1. tetragonal Pu₅Ga₃ [I4/mcm]: ML-r²SCAN free-carrier plasma frequency 1.66 eV
2. monoclinic SrAcY₂Co₃S₇ [P2/m]: ML-r²SCAN free-carrier plasma frequency 1.14 eV
3. CdAs2PdRh [P41]: ML-r²SCAN free-carrier plasma frequency 2.99 eV
4. orthorhombic ZnMnSnS₄ [Imma]: ML-r²SCAN free-carrier plasma frequency 1.02 eV
5. tetragonal Mg₃Rh₄Al [P4/mmm]: ML-r²SCAN free-carrier plasma frequency 6.37 eV
6. monoclinic Ba₂Ga₁₀RuPt₃ [C2/m]: ML-r²SCAN free-carrier plasma frequency 3.22 eV
7. tetragonal Au₇InAs₂ [P-4m2]: ML-r²SCAN free-carrier plasma frequency 4.61 eV
8. orthorhombic V₃Mo₂Rh [Cmmm]: ML-r²SCAN free-carrier plasma frequency 4.04 eV
9. tetragonal SrRhAgSb₂ [P4/nmm]: ML-r2SCAN+rVV10 free-carrier plasma frequency 4.07 eV
10. orthorhombic In₈SnBi₆As [Fdd2]: ML-r2SCAN+rVV10 free-carrier plasma frequency 3.11 eV
11. tetragonal SrIr₂GeSi [P4/nmm]: ML-r²SCAN free-carrier plasma frequency 4.03 eV
12. orthorhombic ordered Mg₀.₅Cd₀.₅Nb₂CuN₄ [Amm2]: ML-r²SCAN free-carrier plasma frequency 2.74 eV
13. Sr2AuGe2 [C2/m]: ML-r²SCAN free-carrier plasma frequency 2.65 eV
14. orthorhombic MgNiSi₃ [Cmmm]: ML-r²SCAN free-carrier plasma frequency 4.91 eV
15. tetragonal La₂Zn₄Ga₃Si [P-4m2]: ML-r²SCAN free-carrier plasma frequency 4.19 eV
16. Ca3Mg3MnAg4Pd8 [I-43m]: ML-r²SCAN free-carrier plasma frequency 4.08 eV